Estimates for ideal, clean interfaces

[surrogate r2SCAN+rVV10] Fd-3m ZrW2(100) on Pnma CaSnO3(100) (remark: this method failed a lab check: work of separation): work of separation = 3.31 J/m²
[surrogate r2SCAN+rVV10] pyrochlore Ca2Nb2O7(110) with a zinc-blende ZnTe(110) overlayer: work of separation = 0.34 J/m²